crystal & space group & system & method & remark & result \\
\hline
Rb2MnCl6 & C2 & - & ML-r²SCAN+U and HSE06 & - & static dielectric constant 6.26 \\
ZnScTeP & P3m1 & - & ML-r²SCAN+rVV10 & - & estimated electronic band gap 0.36 eV \\
InSnMo & Fm-3m & - & ML-PBEsol+SOC & - & electrical resistivity at 300 K 70 μΩ cm \\
SnLa2S4 & Pnma & - & ML-r2SCAN & - & electronic dielectric constant 7.14 \\
Li4AgP2RhS8 & P-1 & - & ML-r2SCAN & - & average linear thermal expansion coefficient at room temperature 19.2 ppm/°C \\
amorphous Si36C26H38 at 2.502 g/cm³ & - & - & ML-r²SCAN+rVV10 & a learned potential made the glass & Young modulus 182 GPa \\
SrAu2Te4 & P312 & - & ML-r2SCAN & - & estimated electronic band gap 0.24 eV \\
NiScPa2S5 & Cmc2_1 & neutral sulfur vacancy defect (v_S), S-rich & ML-r2SCAN & - & energy of formation 3.99 eV \\
Au4Sn3Bi & Cmmm & - & ML-r2SCAN & - & E_form -0.04 eV atom⁻¹ \\
amorphous Zn-Ge-W-Zr-O (cation ratio Zn:Ge:W:Zr = 49:23:16:12) & - & - & ML-r²SCAN+rVV10 & a learned potential made the glass & Young modulus 75 GPa \\
Cs4BeBiAs & P2_1/m & - & ML-r²SCAN+rVV10 & without LO-TO splitting & highest Γ-point phonon frequency 656 cm-1 \\
AgKC2O2 & P2_1/c & (10-2) slab & an ML model of the study of adsorption in HSE06+D4 (starting from r²SCAN's structures) & - & ΔE_ads of Cl (HSE06-D4) 0.04 eV \\
RhGe & P6/mmm & - & ML-r2SCAN & - & unscreened plasma frequency 5.49 eV \\
V3Sn2Sb & P6/mmm & (0001) slab & ML-r2SCAN & - & work function φ 4.76 eV \\
Zr6Sr7Al16 & Fm-3m & - & ML-r2SCAN & - & electrical resistivity at 300 K 107 μΩ cm \\
Pt (platinum) & - & isolated Ga impurity & ML-r2SCAN & - & solution enthalpy referenced to the pure solute element -1.84 eV \\
InAs0.125P0.5625Sb0.3125/In0.8125Ga0.1875As on InAs0.1875P0.5Sb0.3125(001) & - & - & ML-HSE06+SOC & this method failed a lab check & conduction band discontinuity ΔEc (positive if higher in the second layer) -0.35 eV \\
Ac3HfS2 & Pmma & (100) slab & ML-r2SCAN & - & work function φ 2.68 eV \\
cesium hexaiodostannate double perovskite & - & - & ML-r²SCAN+rVV10 & - & CBM effective mass 0.244 m_0 \\
cubic PrH2(111) contact to tetragonal K2PdCl4(111) & - & - & ML-r²SCAN+rVV10 with HSE06 band edges & this method failed a lab check; 4f levels left out & Schottky barrier Φn 0.39 eV \\
BiAs3O6 & P-1 & vanadium on the bismuth site, in the growth that favours it most & ML-r²SCAN with HSE06 band edges & further charges may be stable & E_form (EF at midgap) 1.78 eV \\
CaFeGeAs2 & I-4m2 & - & ML-r2SCAN & - & E_form -0.43 eV atom⁻¹ \\
BiNiIO6 & Cmmm & - & ML-HSE06, on the structure from r²SCANh & - & HSE06 electronic dielectric constant 4.73 \\
HfAl3Si & Cmcm & (131) slab & ML-RPBE & - & N adsorption energy (RPBE) -1.28 eV \\
amorphous As16Ga8Te76 & - & - & ML-HSE06 & a learned potential made the glass & estimated E_gap (excl. tail states) 1.23 eV \\
ordered GaSb0.75As0.25 & P-43m & cobalt on the gallium site (Co_Ga) & ML-DD-RSH-CAM & further charges may be stable & (0/-) thermodynamic transition level above the valence band edge 0.01 eV \\
amorphous Sc-Zn-Al-Sn-O (cation ratio Sc:Zn:Al:Sn = 37:28:23:12) & - & - & ML-r²SCAN+rVV10 & a learned potential made the glass & mass density (ρ) 4.53 g/cc \\
ordered Mg0.25Cd0.75S & P-43m & cobalt on the magnesium site (Co_Mg) & ML-r²SCAN+rVV10 with HSE06 band edges & further charges may be stable & (+/0) thermodynamic transition level above the valence band edge 0.45 eV \\
LiLuCl4 & Pbcn & at 300 K & ML-r²SCAN+rVV10 & - & phonon thermal conductivity of the isotopically pure crystal 1.14 W/m·K \\
BaSe (barium selenide) & Fm-3m & samarium on the barium site (Sm_Ba) & ML-HSE06 & further charges may be stable; 4f levels left out & (+/0) thermodynamic transition level above the valence band edge 2.80 eV \\
tetragonal CdZnTe2(100) [zincblende (110)]/orthorhombic Ag2O3(010) & - & - & ML-r²SCAN+rVV10 with HSE06 band edges & - & valence band discontinuity ΔEv (positive if higher in the film) 1.21 eV \\
SrZnGaAl2 & I4mm & - & ML-r2SCAN & - & shear modulus 47.6 GPa \\